A machine-learned model estimated all of the following values to approximate the stated functional; they are not calculations or measurements. Some random noise has been added.

For Ta-terminated ε-Fe2N-structured Ta₂N(0001) coated with Au(111), with carbon at a coverage of 0.38 ML at the boundary (remark: this method has passed no lab check, and failed one on pairs that react), the relaxed separation work (lower of the values for leaving the impurity on the film or on the substrate) at the ML-estimated r2SCAN+rVV10 level of theory is 2.55 J/m².
Note that the ML-estimated r2SCAN+rVV10 separation energy per unit area (after relaxation, impurity kept on the side that minimizes the energy) for a layer of Al(111) on a substrate of calcium hexaboride-structured LaB₆(111) with a sheet density of 1.2e15 sulfur atoms per cm² sandwiched between them (remark: this method has passed no lab check, and failed one on pairs that react) is 1.2 J/m².
System: Ta-terminated CuAl2-structured Ta₂B(001) covered first with carbon at 1.00 monolayer coverage and then with Y(0001) (remark: not checked against measurements); functional: ML-estimated r²SCAN; relaxed separation energy per unit area: about 4.1 J/m².
For the AgMg(110)-on-orthorhombic perovskite-structured LaScO₃(100) interface carrying chlorine at a coverage of 1/4 ML (remark: not checked against measurements), we find the ML-estimated r²SCAN relaxed work of separation to be 0.7 J/m².
Modelling the W(110)-on-rock salt-structured TiC(001) interface carrying 1/3 ML of hydrogen (remark: this method has passed no lab check, and failed one on pairs that react) with ML-estimated r2SCAN+rVV10, one finds that the relaxed separation work is about 3.1 J/m².
Here the interfacial work of separation for Au(001)/Ru-terminated caesium chloride-structured RuSi(111) with 4.3 sulfur atoms per square nanometre between film and substrate (remark: not checked against measurements) is given by ML-estimated r²SCAN as 0.8 J/m².
Within ML-estimated r²SCAN, the interfacial work of separation for a film of Pd(001) on rock salt-structured TiN(001) with 9.8e14 hydrogen atoms per square centimetre at the interface (remark: not checked against measurements) comes to 1.3 J/m².
